According to ML-r²SCAN, the (001) facet of Hg<sub>2</sub>Au<sub>2</sub>Cu in I4/mmm has a surface energy of 0.54 J/m^2.
At the ML-r²SCAN level, ScSBr in Pmmn shows a predicted E<sub>gap</sub> of 2.35 eV.
At the ML-r²SCAN+rVV10 level, Ta<sub>3</sub>AlC<sub>2</sub>(0001) (P6<sub>3</sub>/mmc) covered by Y<sub>2</sub>C(10-14) (R-3m), coincidence cell 2 (remark: this method failed a lab check) shows an interface separation energy of 2.95 J/m^2.
According to ML-r²SCAN with HSE06 band edges, Yb/N-terminated diamond(001) (remark: this method failed a lab check) has a Φ<sub>Bn</sub> of 3.50 eV.
At the ML-r²SCAN+rVV10 level, melt-quenched amorphous lanthanum titanium hafnium oxide (Ti/(La+Ti+Hf) = 0.23, Hf/(La+Ti+Hf) = 0.2) (remark: a learned potential made the glass) shows a formation energy of -3.70 eV/atom.
At the ML-r²SCAN+rVV10 level, HfSe<sub>2</sub>(0001) (P-3m1) covered by Nb(110) (Im-3m) (remark: this method failed a lab check) shows an interface separation energy of 1.57 J/m^2.
According to ML-r²SCAN+rVV10, AgYTe<sub>2</sub>(001) (P-42<sub>1</sub>m) covered by Ge<sub>4</sub>As<sub>2</sub>Te<sub>7</sub>(0001) (R-3m), coincidence cell 2 (remark: this method failed a lab check) has an interface separation energy of 0.34 J/m^2.
At the ML-r²SCAN+rVV10 level, Ca2BPb in C2/m shows a ΔH<sub>f</sub> of -0.47 eV/atom.
According to an ML model of the study of a defect (r²SCAN, against HSE06's band edges), an interstitial Cu atom in Sn<sub>2</sub>Be<sub>2</sub>NP<sub>3</sub> in C2 (remark: further charges may be stable) has a defect formation energy E<sub>f</sub> (E<sub>F</sub> at midgap, most favorable chemical potentials) of 1.57 eV.
According to ML-r²SCAN, P and Zn on each other's sites in ZnP<sub>2</sub> in Fm-3m (charge: 0) has a ΔE for site exchange of a nearby atom pair of 1.79 eV.
According to ML-r²SCAN+rVV10, C<sub>7</sub>H<sub>4</sub>O<sub>3</sub>S in Pm has a shear modulus of 6.1 GPa.
At the ML-r²SCAN+rVV10 level, Au(110)/single-layer GeSe shows an unrelaxed work of adhesion of 1.11 J/m^2.
At the ML-r²SCAN level, GaCu<sub>6</sub>Pd in P-6m2 shows a B<sub>0</sub> of 161 GPa.
At the ML-r²SCAN with HSE06 band edges level, a Si self-interstitial in BaSi<sub>4</sub>O<sub>9</sub> in Pmmn (remark: further charges may be stable) shows a charge-state transition level (0/+) referenced to the VBM of 4.56 eV.
According to ML-r²SCAN with hybrid band edges, a-Ta<sub>0.7</sub>Y<sub>0.3</sub>O<sub>2.2</sub> on top of 4H-SiC (remark: a learned potential made the glass; this method failed a lab check) has a conduction band offset (barrier for electrons) of 0.31 eV.
At the ML-r²SCAN level, the (10-11) facet of Sn<sub>4</sub>Rh<sub>4</sub>Nd<sub>3</sub> in R3m shows an E<sub>ads</sub>(H) from r2SCAN of -0.74 eV.
At the ML-HSE06 + spin-orbit coupling level, Si0.125Ge0.875/Si0.3125Ge0.6875 on Si0.1875Ge0.8125(001) (remark: this method failed a lab check) shows a VBO (Si<sub>0.125</sub>Ge<sub>0.875</sub> − Si<sub>0.3125</sub>Ge<sub>0.6875</sub>) of 0.15 eV.
At the ML-r²SCAN+rVV10 level, Pt<sub>3</sub>Ag<sub>6</sub>La<sub>3</sub>Cl<sub>19</sub> in P6<sub>3</sub>/m shows a ΔH<sub>f</sub> of -1.39 eV/atom.
At the ML-r²SCAN level, Hg<sub>4</sub>Ga<sub>5</sub>Mg<sub>2</sub>Y<sub>3</sub>La<sub>6</sub> in C2 shows a predicted E<sub>gap</sub> of 0.00 eV.
According to ML-r²SCAN, PbNaF<sub>3</sub> in Pm-3m has a hole eff. mass of 2.15 m0.
At the ML-r²SCAN level, W<sub>22</sub>Pt<sub>27</sub>Mo<sub>16</sub>Cu<sub>3</sub> in C2 shows a ΔH<sub>f</sub> of -0.26 eV/atom.
According to ML-r²SCAN, the (0001) surface of Y5Te3 in P63/mcm has a surface energy of 0.76 J/m^2.
According to ML-r²SCAN+rVV10, In<sub>9</sub>Te<sub>3</sub>As<sub>2</sub>P<sub>7</sub> in Pnma has a conduction-band effective mass of 0.140 m0.
According to ML-r²SCAN with HSE06 band edges, F on O's site in Cr4B2S2O21 in Cmcm (remark: further charges may be stable) has a charge-state transition level (0/+) referenced to the VBM of 1.70 eV.